ML-r2SCAN+rVV10 predicts that PbP₂F₈ in C2/m has a predicted hydrostatic deformation potential of the lowest direct gap (dE/d ln V) of -1.15 eV.

ML-r2SCAN+rVV10 gives Sc₈Se₉ in R3̄m a gravimetric heat capacity at constant volume (298 K) of 0.374 J/g·K.

ML-DFT-r2SCAN predicts that TmBi2O4Br in P4/mmm has a maximum phonon wavenumber of 580 cm⁻¹.

ML-r2SCAN with HSE06 band edges predicts that P on S's site in CuAlS2 in I-42d (in the growth that favours it most) (remark: further charges may be stable) has a formation energy in the +1 charge state with the Fermi level at the valence band maximum of 1.01 eV.

ML-r2SCAN+rVV10 predicts that K₂CrP₂S₇ in C2/m has a magnetic moment of 0.001 μB/atom.

ML-DFT-r2SCAN predicts that Y₂Hf₂CMg₂ in I4/mmm has a single-crystal elastic constant C12 of 31 GPa.

ML-DFT-r2SCAN predicts that La₆Ni₅Cu in Cmmm has a crystal binding energy relative to isolated atoms of 4.39 eV per atom.

ML-DFT-r2SCAN predicts that TaZr₂Ga in P4/mmm has a position of the reflectivity dip of 581 nm.

ML-DFT-r2SCAN gives AlAu₅Rh₇ in Imm2 a resistivity–mean free path product along the best axis of 9.6 ×10⁻¹⁶ Ω m².

ML-DFT-HSE06 gives ScCuSnTe₃ in P2₁/m a predicted smallest direct gap including spin–orbit coupling (SOC) of 1.04 eV.

ML-DFT-r2SCAN gives Mg₄WZn₅ in P4/mmm a DOS(EF) of 0.298 per eV per atom.

ML-r2SCAN shifted to the HSE06 gap predicts that PbRhTeO6 in P-31c has an optical anisotropy Δn in the long-wavelength limit of 0.33.